Machine-learning estimates, not calculations

Crystal & System & Method & Binding energy (positive if they attract) (F_N(+2) + O_i(-2) → F_N–O_i(0)) [eV] \\
\hline
α-GaN & fluorine at a nitrogen site next to an oxygen interstitial & surrogate HSE06 & 4.31 \\